Within ML-r²SCAN+rVV10, non-crystalline (SiO2)0.746(Al2O3)0.081(ZrO2)0.173 (remark: a learned potential made the glass) is found to have a tensile modulus of 72 GPa. Within ML-r²SCAN+rVV10, amorphous Ge17As4S79 (remark: a learned potential made the glass) is found to have a tensile modulus of 11 GPa. Within ML-r²SCAN+rVV10, amorphous P3In41Ge56 (remark: a learned potential made the glass) is found to have a tensile modulus of 59 GPa. Within ML-r²SCAN+rVV10, non-crystalline (Al2O3)0.516(HfO2)0.438(Bi2O3)0.047 (remark: a learned potential made the glass) is found to have a tensile modulus of 147 GPa. non-crystalline In9Si25Te57Se9 (at.%) was studied in ML-r²SCAN+rVV10 (remark: a learned potential made the glass), where its tensile modulus equals 18 GPa. Within ML-r²SCAN+rVV10, non-crystalline Si0.82Ca0.18O0.78N0.69 (remark: a learned potential made the glass) is found to have a tensile modulus of 130 GPa. Within ML-r²SCAN+rVV10, non-crystalline (Ga2O3)0.23(ZnO)0.432(Al2O3)0.122(MgO)0.216 (remark: a learned potential made the glass) is found to have a tensile modulus of 107 GPa. non-crystalline Ge18Te36Se46 (at.%) was studied in ML-r²SCAN+rVV10 (remark: a learned potential made the glass), where its tensile modulus equals 16 GPa. non-crystalline Fe16B84 (at.%) was studied in ML-DFT-r2SCAN (remark: a learned potential made the glass; the modulus is about 15% above a fully relaxed glass's), where its tensile modulus equals 252 GPa. non-crystalline Ga5Ge17Te78 (at.%) was studied in ML-r²SCAN+rVV10 (remark: a learned potential made the glass), where its tensile modulus equals 20 GPa. Within ML-r²SCAN+rVV10, non-crystalline (HfO2)0.71(Ta2O5)0.219(Al2O3)0.071 (remark: a learned potential made the glass) is found to have a tensile modulus of 129 GPa. Within ML-r²SCAN+rVV10, non-crystalline (ZnO)0.658(Al2O3)0.208(P2O5)0.134 (remark: a learned potential made the glass) is found to have a tensile modulus of 90 GPa. amorphous Ti47Lu41Zr12 oxide was studied in ML-r²SCAN+rVV10 (remark: a learned potential made the glass), where its tensile modulus equals 124 GPa. Within ML-DFT-r2SCAN, a-Ca84Cu5P11 (at.%) (remark: a learned potential made the glass; the modulus is about 15% above a fully relaxed glass's) is found to have a tensile modulus of 21 GPa. non-crystalline (ZnO)0.456(ZrO2)0.433(Al2O3)0.111 was studied in ML-r²SCAN+rVV10 (remark: a learned potential made the glass), where its tensile modulus equals 120 GPa. non-crystalline (GeO2)0.802(Al2O3)0.198 was studied in ML-r²SCAN+rVV10 (remark: a learned potential made the glass), where its tensile modulus equals 69 GPa.